Estimated by a model fitted to DFT

[surrogate HSE06] HfO2 (Pca21), F on O's site next to interstitial vanadium (V, which isn't a vacancy) (remark: shallow levels aren't counted): (−4/−3) CTL above the VBM = 5.85 eV
[ML-HSE06] 3C-SiC, N_Si-Pd_Si complex: complex binding energy, N_Si(+1) + Pd_Si(-2) → N_Si–Pd_Si(-1) = 1.41 eV